Surrogate-model predictions

| compound | theory | remark | work of separation per unit area [J m-2] |
|---|---|---|---|
| cubic ScNi2(100)/hexagonal VP(10-10) stack | surrogate r2SCAN+rVV10 | - | 3.4 |
| monoclinic Pd7Se2(001)/cubic AgCl(100) stack | surrogate r2SCAN+rVV10 | this method failed a lab check: work of separation | 1.1 |
| P6/mmm Li3N(10-10) on Fm-3m Mg2Ge(110) | surrogate r2SCAN+rVV10 | - | 0.9 |
| Pnma HfSi(110) on Pnma Sr2Si(001) | surrogate r2SCAN+rVV10 | this method failed a lab check: work of separation | 1.8 |
| cubic GaAs(110)/rhombohedral CsICl2(01-12) stack | surrogate r2SCAN+rVV10 | - | 0.4 |
| hexagonal ZrB2(0001)/hexagonal La(0001) stack | surrogate r2SCAN+rVV10 | - | 4.1 |
| hexagonal CaIn2P2(0001)/orthorhombic Ag3PS4(100) stack | surrogate r2SCAN+rVV10 | - | 1.3 |
| F-43m SiGe(110) on Pnma Sb2S3(101) | surrogate r2SCAN+rVV10 | - | 0.9 |
| orthorhombic Zr2Se(010)/orthorhombic SrCaSi(100) stack | surrogate r2SCAN+rVV10 | this method failed a lab check: work of separation | 1.4 |
| I41/a SrAu2O4(112) on P-4m2 InGaSb2(100) [zincblende (110)] | surrogate r2SCAN+rVV10 | - | 2.2 |
| trigonal MgO2H2(0001)/rhombohedral KLaTe2(0001) stack | surrogate r2SCAN+rVV10 | - | 0.4 |
| hexagonal Ti3Al(0001)/cubic Na(100) stack | surrogate r2SCAN+rVV10 | - | 1.2 |